Estimates, from a fitted model

For each compound: ML-estimated bulk modulus [GPa]; ML-estimated mean atomic volume [Å³]; ML-estimated highest phonon frequency [cm-1]; ML-estimated Debye temperature [K]
RuRbO3 | 46.8, 15.79, 700, 266
MnTm | 61, 21.3, 180, 233
Na1.96Li0.04CrO4 (Cmcm) | 40.3, 13.93, 930, 383
GaP0.04As0.96 | 74, 22.5, 320, 348
LuSmO3 | 158, 13.96, 630, 396
LaMn0.17Ga0.83O3 | 171, 12.05, 700, 459
LuO2 | 185, 12.09, 800, 401
Mg2.99Y0.01Sb1.58Bi0.42 | 41.5, 26.5, 250, 209
Ca0.01Sr0.99O | 92, 17.00, 270, 428
PrSnCu | 69, 23.6, 190, 271
SrH2O2 (P-3m1) | 31.4, 12.00, 3900, 335
Ti2HgO5 | 125, 12.54, 880, 378
Ti1.2Ir1.8In0.9 | 207, 15.98, 250, 307
Te2Au0.16Pd0.84 | 63, 24.4, 180, 207
Cs2SBr6 | 13.5, 33.8, 300, 124
Sn3Y2Nd2S12 | 71, 21.6, 360, 295
Gd6K2HgGe6O23 | 108, 14.36, 850, 347
In0.06TePb0.94 | 40.1, 33.2, 40, 167
MnK2P2O7 | 47.2, 14.80, 1200, 377
Y2Si2Mg2O9 | 140, 11.48, 980, 638
Mg2YbP2 | 63, 21.3, 320, 380
CuRb2H4 | 12.9, 20.1, 1900, 191
Cs2Sr3 | 5.4, 72.0, 120, 80.7
Fe0.96Ni0.04 | 155, 11.80, 310, 453
GeO | 39.6, 15.04, 570, 380
OsTa2 | 285, 16.45, 230, 330
Pd0.95Au0.05 | 191, 14.96, 220, 270
EuRuS2O | 101, 16.75, 520, 286
Nb0.9Ta0.1Se0.97 (Fm-3m) | 127, 18.61, 290, 302
PIrRh | 264, 13.71, 400, 335
Ce0.75Sm0.25 (R-3m) | 24.0, 33.7, 160, 138
GaNi2C | 165, 10.62, 690, 365